Formula	Space group	Method	Result
Li6CaMg4Al2Mo3O20	P-1	ML-DFT-r2SCAN	estimated a_V (lowest direct gap) -0.4 eV
AgSn2(AsO4)3	R-3, rhombohedral	ML-DFT-r2SCAN	ΔE to next CB 2.4 eV
TlH2PO4	P-1, triclinic	ML-DFT-r2SCAN	vib. free energy (1000 K) -144 meV atom⁻¹
Gd2MoO5	Pbam, orthorhombic	ML-DFT-r2SCAN	lowest energy among non-FM spin configurations, referenced to FM -7 meV per magnetic atom